crystal & symmetry & system & method & remark & result \\
\hline
Cd$_2$Fe$_3$O$_8$Y & P4/mmm, #123 & T = 300 K & ML-r2SCAN+U & - & isotopically pure lattice thermal conductivity 7.4 W/(m K) \\
Cu3PO4 & P-43n & - & ML-hybrid DFT (HSE06) & - & electronic permittivity 3.90 \\
HfZr3Si5Se & Cmcm & - & ML-r2SCAN+rVV10 & - & bulk modulus 131 GPa \\
non-crystalline Ge$_6$Te$_{31}$Se$_{63}$ & - & - & ML-r2SCAN+rVV10 & a learned potential made the glass & density 4.80 g/cm³ \\
KTl(SH)2 & I4/m & - & ML-r2SCAN+rVV10 & - & bulk modulus 18.9 GPa \\
BaIr$_3$Sb$_2$ScSr & P-3m1, #164 & - & ML-DFT (r2SCAN) & - & bulk modulus 83 GPa \\
Au$_5$Mg$_4$Ta$_3$W$_2$ & Pm, #6 & - & ML-DFT (r2SCAN) & - & plasma frequency 3.70 eV \\
zirconia with a crystalline MoLu overlayer, interfacial oxygen 7 nm⁻² & - & - & ML-DFT (r2SCAN) & a learned potential made the glass; this method failed a lab check & effective work function 3.49 eV \\
indium phosphide/In$_{0.4375}$Al$_{0.125}$Ga$_{0.4375}$As$_{0.5}$P$_{0.5}$ heterostructure (substrate: GaSb(110)) & - & - & ML-HSE06 with spin–orbit coupling & this method failed a lab check & electron barrier from the first layer into the second -0.09 eV \\
copper indium oxide(01-12) surface & R-3m, #166 & from the bulk band edges & ML-r2SCAN+U & - & ionization energy 5.03 eV \\
NbO$_6$RbRh$_2$ & R-3, #148 & - & ML-PBE0 & without LO-TO splitting & highest zone-center phonon 720 cm⁻¹ \\
amorphous La68Cu25Si7 oxide & - & - & ML-DFT (r2SCAN) & a learned potential made the glass & formation energy -3.07 eV/atom \\
Pd$_5$PtSn$_4$ & Immm, #71 & - & ML-DFT (r2SCAN) & - & predicted band gap 0.00 eV \\
nickel(001) on spinel-type magnesium gallate (001) & - & - & ML-r2SCAN+rVV10 with HSE06 band edges & - & electron barrier 1.57 eV \\
Ir$_3$Y$_5$(301) surface & P4/ncc, #130 & - & ML-DFT (r2SCAN) & - & work function 3.05 eV \\
BaP3NO11 & P21/c & Tm on Ba's site & ML-r2SCAN with HSE06 band edges & further charges may be stable; 4f levels left out & transition level above valence band (+1/0) 3.00 eV \\
amorphous Sc42Si37Al16Co5 oxynitride with 7% N & - & - & ML-r2SCAN+rVV10 & a learned potential made the glass & density 3.21 g/cm³ \\
ordered CdTe$_{0.2}$S$_{0.8}$(210) surface & I-4, #82 & - & ML-r2SCAN+rVV10 & - & ionization energy 6.01 eV \\
BeGeP$_4$SnZn & I-4, #82 & - & ML-r2SCAN+rVV10 & - & mean linear thermal expansion at 300 K 5.6 ppm/K \\
Al$_2$Ga$_6$Lu$_3$O$_{24}$W$_3$(010) surface & P-1, #2 & - & ML-DFT (r2SCAN) & - & surface energy 1.25 J/m² \\
R-3m Bi(01-15) on Pm-3m BaZrO3(100) & - & - & ML-r2SCAN+rVV10 & this method failed a lab check & work of separation 0.44 J/m² \\
P21/m TiS3(001) on Pnnm FeSe2(101) & - & - & ML-r2SCAN+rVV10 with HSE06 band edges & - & valence offset (film less substrate) -0.11 eV \\
amorphous Ge94La6 oxynitride with 33% N & - & - & an ML model of a learned potential & - & density 4.07 g/cm³ \\
AsISe$_2$Zn$_4$ & I-42m, #121 & - & ML-DFT (r2SCAN) & - & electron effective mass 0.136 electron masses \\